Surrogate-model predictions

At the ML-HSE06 level, the Y–F complex (Y_Al–F_i) in theta-alumina (C2/m) shows an E_b (neutral defects, isolated defects minus complex) of 0.7 eV. At the ML-estimated HSE06 level, Al on Hf's site next to Na on Hf's site in monoclinic HfO2 (P21/c) shows an E_b (Al_Hf′ + Na_Hf^{×} -> (Al_Hf-Na_Hf)′, isolated defects minus complex) of 1.35 eV. According to surrogate HSE06, the Hf–Li complex (Hf_Ga–Li_Ga) in wurtzite gallium nitride has an E_b (neutral defects, isolated defects minus complex) of 3.36 eV. According to ML-predicted HSE06, Ni on Ga's site next to interstitial vanadium (V, which isn't a vacancy) in zinc-blende GaAs (F-43m) has an E_b (Ni_Ga′ + vanadium_i^{••} -> (Ni_Ga-vanadium_i)^{•}, isolated defects minus complex) of 0.83 eV.